Estimated by a model fitted to DFT

| crystal | functional | remark | interfacial work of separation [J/m²] |
|---|---|---|---|
| nickel(111) deposited on cesium auride (110) | surrogate r2SCAN+rVV10 | this method failed a lab check: work of separation | 1.33 |
| I4/mcm W5Si3(101) on R-3m HgIn(01-12) | surrogate r2SCAN+rVV10 | - | 2.06 |